amorphous Sb91Y9 oxynitride with 40% N was studied in ML-HSE06 (remark: a learned potential made the glass), where its estimated gap with tail states equals 2.54 eV. Within ML-HSE06, glassy Ge₀.₁₂Si₀.₁₄Te₀.₅₄S₀.₂ (remark: a learned potential made the glass) is found to have an estimated gap without tail states of 1.64 eV. glassy silicon aluminum yttrium oxynitride (Al/(Si+Al+Y) = 0.16, Y/(Si+Al+Y) = 0.09, N/(N+O) = 0.06) was studied in ML-r2SCAN (remark: a learned potential made the glass), where its estimated gap with tail states equals 4.22 eV. Within ML-r2SCAN, amorphous Al39Y38Ti23 oxide (remark: a learned potential made the glass) is found to have an estimated gap with tail states of 3.46 eV. amorphous Si74Al15Sr11 oxide was studied in ML-r2SCAN (remark: a learned potential made the glass), where its estimated gap with tail states equals 4.57 eV. Within ML-r2SCAN+D3, glassy As₀.₂₇Te₀.₃₅Se₀.₃₈ (remark: a learned potential made the glass) is found to have an estimated gap without tail states of 1.22 eV. glassy Si₀.₄₆Al₀.₃₆Sr₀.₁Ti₀.₀₈O₁.₇₂ was studied in ML-r2SCAN (remark: a learned potential made the glass), where its estimated gap with tail states equals 3.38 eV. Within ML-HSE06, glassy Al₀.₅Si₀.₃Sc₀.₂O₁.₆₅ (remark: a learned potential made the glass) is found to have an estimated gap with tail states of 5.54 eV.